Surrogate-model predictions

When Mg on Hf's site next to Re on Hf's site in monoclinic HfO2 [P21/c] is calculated with ML-HSE06 (remark: shallow levels aren't counted), the transition level above valence band (+1/0) is 2.42 eV.
When As on B's site next to interstitial Cr in cubic BN is calculated with estimated HSE06 (remark: shallow levels aren't counted), the E(+2/+1) − E_VBM is 2.87 eV.